At the ML-r2SCAN level, Sc$_{2}$ON (1 0 1) (space group C2/c) shows a surface formation energy of 1.43 J/m^2.
According to ML-r²SCAN+rVV10, NiSe (1 0 0) (space group P4$_{2}$/m) has a surface formation energy of 0.72 J/m^2.